A fitted model's guesses (not first-principles results)

SmSc3O6 (samarium scandium oxide) [#15] / ML-r²SCAN / mean LO phonon frequency ω_LO 73.1 meV
Cl1 H2 O9 Sc1 Se4 [#11] / ML-r²SCAN / mean LO phonon frequency ω_LO 55.6 meV
Al2 Se1 Te2 [#9] / ML-r2SCAN+rVV10 and r2SCAN / mean LO phonon frequency ω_LO 32.7 meV
La2 Mo1 O8 Si1 [#82] / ML-r²SCAN / mean LO phonon frequency ω_LO 55.7 meV
Ge3 Hg6 Mg8 Se21 Zn1 [#166] / ML-r²SCAN / mean LO phonon frequency ω_LO 22.0 meV
PbIn2ThTe4 (lead indium thorium telluride) [#10] / ML-r2SCAN+rVV10 and r2SCAN / mean LO phonon frequency ω_LO 14.0 meV
BeSnP2 (beryllium tin phosphide) [#33] / ML-r²SCAN / mean LO phonon frequency ω_LO 42.5 meV
CrBi2PbSe2S2 [Pba2] / ML-r²SCAN / mean LO phonon frequency ω_LO 17.9 meV
MgAgYF6 (magnesium silver yttrium fluoride) [#9] / ML-r²SCAN / mean LO phonon frequency ω_LO 43.7 meV
Ca2V2S7 (calcium vanadium sulfide) [#23] / ML-r²SCAN / mean LO phonon frequency ω_LO 25.1 meV
Ba2 Ge2 Hf1 O8 [#100] / ML-r²SCAN / mean LO phonon frequency ω_LO 44.3 meV
Ac1 I1 O8 Tc2 [#164] / ML-r²SCAN / mean LO phonon frequency ω_LO 33.0 meV
Bi2 C2 Ca3 Hf1 N4 O6 [#195] / ML-r²SCAN / mean LO phonon frequency ω_LO 45.8 meV
ZnN2F2 [P-3m1] / ML-r²SCAN / mean LO phonon frequency ω_LO 40.8 meV
Ga2 Mg2 S4 Se1 [#164] / ML-r2SCAN+rVV10 and r2SCAN / mean LO phonon frequency ω_LO 40.9 meV
Ba2Bi2O5 (barium bismuth oxide) [#14] / ML-r²SCAN / mean LO phonon frequency ω_LO 43.8 meV
Cs2CdBr4 (cesium cadmium bromide) [#139] / ML-r2SCAN+rVV10 and r2SCAN / mean LO phonon frequency ω_LO 13.1 meV
Bi2 F1 Lu1 O4 [#123] / ML-r²SCAN / mean LO phonon frequency ω_LO 50.0 meV
AlNbReO6 [P42/mcm] / ML-r²SCAN / mean LO phonon frequency ω_LO 78.8 meV
Ba4V2PtO10 (barium vanadium platinum oxide) [#2] / ML-r²SCAN / mean LO phonon frequency ω_LO 37.2 meV
SrPrAgO3 (strontium praseodymium silver oxide) [#11] / ML-r²SCAN / mean LO phonon frequency ω_LO 48.5 meV
CdZnSe2 (cadmium zinc selenide) [#5] / ML-r²SCAN / mean LO phonon frequency ω_LO 26.8 meV
H3 I1 Li1 N1 [#36] / ML-r2SCAN+rVV10 and r2SCAN / mean LO phonon frequency ω_LO 34.1 meV
Cd1 Cs2 I2 O6 V2 [#8] / ML-r²SCAN / mean LO phonon frequency ω_LO 26.4 meV